Surrogate-model predictions

formula & symmetry & case & theory & remark & result \\
\hline
α-quartz SiO2 & - & Fe atom occupying a Si site next to a Zr_Si substitution & ML-estimated HSE06 & shallow levels aren't counted & ε(0/-1) − E_V 2.53 eV \\
YOF & - & As substituting Y and migrating via a Y vacancy carrying total charge -1, rhombohedral & ML-estimated r2SCAN & - & rate-limiting migration barrier 3.13 eV \\
rock-salt MgO & - & nearest-neighbor pair of copper substituting for magnesium and carbon at an oxygen site & ML-HSE06 & shallow levels aren't counted & (+3/+2) level measured from the valence band maximum 2 eV \\
ZrO2 & P42/nmc & Sb_Zr–V_Zr pair, q = -3, tetragonal & ML-predicted r2SCAN & - & migration enthalpy 3.24 eV \\